monolayer WS2/Nb (110) interface by ML-r2SCAN+rVV10 → unrelaxed work of separation 1.78 J/m²
monolayer TiS3/Nb (110) interface by ML-r2SCAN+rVV10 → unrelaxed work of separation 6.31 J/m²
monolayer ZrNCl on Pb(111) by ML-r2SCAN+rVV10 → unrelaxed work of separation 0.33 J/m²
monolayer HfSe2/In (101) interface by ML-r2SCAN+rVV10 → unrelaxed work of separation 0.48 J/m²
monolayer ZrNCl/Zn (0001) interface by ML-r2SCAN+rVV10 → unrelaxed work of separation 0.31 J/m²
monolayer SnSe/Co (0001) interface by ML-r2SCAN+rVV10 → unrelaxed work of separation 2.30 J/m²
monolayer PtTe2/Os (10-10) interface by ML-r2SCAN+rVV10 → unrelaxed work of separation 2.29 J/m²
monolayer MoTe2/Ti2CCl2 interface by ML-r2SCAN+rVV10 → unrelaxed work of separation 0.27 J/m²
monolayer PdS2/TaC (100) interface by ML-r2SCAN+rVV10 → unrelaxed work of separation 1.19 J/m²
monolayer PtTe2/Rh (100) interface by ML-r2SCAN+rVV10 → unrelaxed work of separation 2.18 J/m²
monolayer PbI2/TiS2 interface by ML-r2SCAN+rVV10 → unrelaxed work of separation 0.20 J/m²
monolayer PtTe2/TaC (100) interface by ML-r2SCAN+rVV10 → unrelaxed work of separation 0.96 J/m²
monolayer antimonene/Ru (10-10) interface by ML-r2SCAN+rVV10 → unrelaxed work of separation 3.65 J/m²
monolayer Bi2Se3 on AuAl2(111) by ML-r2SCAN+rVV10 → unrelaxed work of separation 0.94 J/m²
monolayer WSSe (S side down)/Sn (101) interface by ML-r2SCAN+rVV10 → unrelaxed work of separation 0.36 J/m²
monolayer WSSe (S side down)/Pd (111) interface by ML-r2SCAN+rVV10 → unrelaxed work of separation 1.32 J/m²
monolayer SnS2/ZrN (100) interface by ML-r2SCAN+rVV10 → unrelaxed work of separation 2.96 J/m²
monolayer SnO on Td-WTe2 by ML-r2SCAN+rVV10 → unrelaxed work of separation 0.20 J/m²
monolayer α-In2Se3 (tetrahedral In down)/CoSi2 (110) interface by ML-r2SCAN+rVV10 → unrelaxed work of separation 0.82 J/m²
monolayer ZrSe3 on Sn(101) by ML-r2SCAN+rVV10 → unrelaxed work of separation 0.73 J/m²
monolayer PtSe2/Al (110) interface by ML-r2SCAN+rVV10 → unrelaxed work of separation 0.85 J/m²
monolayer HfS2/Fe (100) interface by ML-r2SCAN+rVV10 → unrelaxed work of separation 1.85 J/m²
monolayer PtS2/1T-TaS2 interface by ML-r2SCAN+rVV10 → unrelaxed work of separation 0.28 J/m²
monolayer HfSe2/TiN (110) interface by ML-r2SCAN+rVV10 → unrelaxed work of separation 1.35 J/m²